We used a machine-learned model to estimate what the named method would give for every value below; these are not calculations or measurements. Some random noise has been added.

Entry for the W-on-Ga substitution immediately neighbouring one Zn atom in an interstitial position in In0.5Ga0.5As, with In and Ga in alternate (001) planes (the real alloy is mostly random) (remark: all defects neutral): surrogate HSE06 defect-pair binding energy = about 0.8 eV.
The surrogate HSE06 result for the defect binding energy (pair and separate parts all uncharged, positive means bound) of P substituting for O paired with a single Re atom replacing Mg at nearest-neighbour distance in rock-salt MgO is 5.3 eV.
The table lists the surrogate HSE06 defect-pair binding energy (all species neutral, positive for attraction) for one S atom adsorbed on the sheet next to substitutional Se on the S site in monolayer WS2 as 0.9 eV.
The surrogate HSE06 number for the pair binding energy (energy of the isolated neutral defects minus that of the neutral pair) of an extra Ag atom on the monolayer and an added Au atom on top of the layer side by side in monolayer WSe2 is about 2.5 eV.
The entry for BN (P63/mmc) containing the Br_N substitutional defect and Ru at a site normally held by B as nearest neighbours records the surrogate HSE06 binding energy (neutral pair relative to its separate neutral parts, positive if bound) as 5.3 eV.
The entry for the F_i defect and interstitial Ti in adjacent positions in the SiC (P63mc) lattice records the surrogate HSE06 binding energy (energy released when two neutral defects form a neutral pair) as 3.3 eV.
